Within ML-r2SCAN+U+rVV10, orthorhombic CrTiCl6 (space group Ibam) is found to have a hole effective mass of 7 mₑ. Within ML-r²SCAN, a-Al-Si-O-N (cation ratio Al:Si = 70:30, N/(N+O) = 0.34) (remark: a learned potential made the glass) is found to have an energy of formation (E_form) of -2.4 eV/atom. monoclinic protactinium pentoxide (Pa2O5) (space group P21/c) was studied in ML-HSE, where its heat of formation equals -3.7 eV/atom. the Sn3Re/a-ZrO2 interface, with 7 O/nm² at the interface was studied in ML-r²SCAN (remark: a learned potential made the glass), where its W_sep (unrelaxed) equals 2.1 J/m^2. Within ML-r2SCAN+rVV10, monoclinic TlMn5Br11 (space group C2/m) is found to have a predicted energy gap of 1.7 eV. Au(111) on LaB6(111) (calcium hexaboride structure) was studied in ML-r2SCAN+rVV10 (remark: this method failed a lab check), where its interfacial work of separation equals 1.6 J/m^2. AgMg2InTe4 (space group Pmn21) was studied in ML-r2SCAN+rVV10, where its shear modulus G equals 13 GPa. Ca4Si4SnO14 (space group C2/c) was studied in ML-r2SCAN, quasi-harmonic to first order, where its r2SCAN-calculated average linear thermal expansivity at T = 300 K equals 7 ×10⁻⁶ K⁻¹. largely disordered NiSr on amorphous Al2O3 with 2 O/nm² between them was studied in ML-r²SCAN (remark: a learned potential made the glass), where its W_sep (unrelaxed) equals 2.8 J/m^2. the tetragonal PrISb2(100) surface (space group I41/amd) was studied in ML-RPBE, where its CO adsorption energy using the revised PBE functional of Hammer, Hansen and Nørskov equals -0.3 eV. Within ML-r²SCAN, amorphous Si72Ni16La12 oxide (remark: a learned potential made the glass) is found to have a static relative permittivity of 6.6. Within ML-r2SCAN+rVV10, amorphous Mo81Si19 oxide (remark: a learned potential made the glass) is found to have a mass density of 4.2 g/cm3. monoclinic Na2GaAlO4 (space group P2/m) was studied in ML-r²SCAN, where its shear modulus G equals 96 GPa. a-Ge-Mg-Sr-O-N (cation ratio Ge:Mg:Sr = 46:28:26, N/(N+O) = 0.23) was studied in ML-HSE (remark: a learned potential made the glass), where its predicted E_g including tail states equals 3.7 eV. Within ML-r2SCAN+rVV10, the cubic rubidium niobate(100) surface is found to have an E_vac − E_VBM of 4.4 eV. monoclinic NaBC2F8 (space group P21/m) was studied in ML-r²SCAN, where its conduction-band effective mass equals 1.5 mₑ.